{"formula": "Ag₂SmSi₂", "sg": "No. 139", "xc": "ML-r2SCAN meta-GGA", "ε2 at 2 eV excluding the intraband (Drude) term": 15.0}